Estimated by a model fitted to DFT

* TiSe(10-10)/Na4OI2(001): estimated r²SCAN+rVV10 (remark: this method failed a lab check: work of separation) work of separation 0.18 J/m²
* F-43m AlSb(111)B on P63/mmc WS2(0001): estimated r²SCAN+rVV10 work of separation 0.32 J/m²